Machine-learning estimates, not calculations

- wurtzite GaN (P63mc), Ag on Ga's site next to Li on Ga's site: ML-hybrid DFT (HSE06) (remark: shallow levels aren't counted) (0/-) thermodynamic transition level above the valence band edge 1.01 eV